# Values estimated by a neural network (not calculations)

Crystal  Space group  Case  Functional  Remark  Result
AlLi7Nb2O10(001) surface  P2/c  -  ML-r2SCAN  -  surface energy σ 0.95 J m-2
AgBCd2S4  Pmn2_1  -  ML-r2SCAN+rVV10  without LO-TO splitting  highest optical phonon frequency at Γ 614 cm^-1
Co3Fe4LaO12  P2_1  absolute temperature 300 K  ML-r2SCAN+U  -  isotope-pure lattice thermal conductivity (LTC) 8.5 W m⁻¹ K⁻¹
C12H7Mn3  Cc  -  ML-r2SCAN+rVV10  -  E_form 0.13 eV atom⁻¹
CuLa4LiMg2O2  P1  -  ML-r2SCAN  -  plasma frequency 2.09 eV
amorphous (In2O3)0.402(Ga2O3)0.384(SnO2)0.214  -  -  ML-r2SCAN+rVV10  a learned potential made the glass  volumetric mass density 6.24 g cm⁻³
K3NiS2(10-14) surface  R-3c  -  ML-r2SCAN  -  surface energy σ 0.28 J m-2
amorphous Zr45Ta32Ti23 oxide  -  -  ML-r2SCAN  a learned potential made the glass  static dielectric constant ε0 22.8